| Crystal | Symmetry | Method | Result |
|---|---|---|---|
| C10H8LaF4O6 | P2/c, monoclinic | ML-r²SCAN+SOC | spin splitting of the valence band 0.00 meV |
| NiIr2 | P4/mmm | ML-r2SCAN | volume-normalized absorption cross section of a small nanosphere in water (400–700 nm) 8.12 μm²/μm³ |